Surrogate-model predictions

ML-estimated hybrid DFT (HSE06) predicts that the P–vacancy complex (P_Si–V_Si) in 3C-SiC (remark: shallow levels aren't counted) has a (+1/0) level relative to the valence band maximum of 0.73 eV.

surrogate hybrid DFT (HSE06) predicts that the C–Nb complex (C_Hf–Nb_Hf) in monoclinic HfO2 (P21/c) (remark: shallow levels aren't counted) has a (-2/-3) level relative to the valence band maximum of 4.63 eV.